# Approximate values from a learned model for materials that may not exist (not first-principles results)

HoAg2O3 (P21/m), (111) surface | ML-r2SCAN+U+rVV10 (remark: 4f levels left out) | ionization potential 5.50 eV
C15H18ClF2NO (C2), (021) surface | ML-r2SCAN+rVV10 | ionization potential 5.67 eV
CaCuMgF6 (P-31c, No. 163), (0001)-oriented surface | ML-r2SCAN meta-GGA | ionization potential 6.83 eV
MgAs3Au5S14 (P-1, No. 2), (001)-oriented surface | ML-r2SCAN+rVV10 | ionization potential 6.05 eV
Ba2MgCrSn2O10 (P4/mmm, No. 123), (110)-oriented surface | ML-r2SCAN meta-GGA | ionization potential 5.70 eV
Si16O31 (Cmce, No. 64), (001)-oriented surface | ML-r2SCAN+rVV10 | ionization potential 6.77 eV
Ba2MnTiS6 (R-3m, No. 166), (0001)-oriented surface | ML-r2SCAN+rVV10 | ionization potential 4.32 eV
PtIF (R-3m, No. 166), (10-11)-oriented surface | ML-r2SCAN+rVV10 | ionization potential 5.88 eV
Cu3VSe2S2 (Cmm2, No. 35), (100)-oriented surface | ML-r2SCAN meta-GGA | ionization potential 4.53 eV
Cd5Nb4O15 (P-3c1, No. 165), (0001)-oriented surface | ML-r2SCAN+rVV10 | ionization potential 6.50 eV
ZrFeIrAl (F-43m, No. 216), (110)-oriented surface | ML-r2SCAN meta-GGA | ionization potential 4.07 eV
Cs5Au4Cl (Immm), (001) surface | ML-r2SCAN meta-GGA | ionization potential 4.11 eV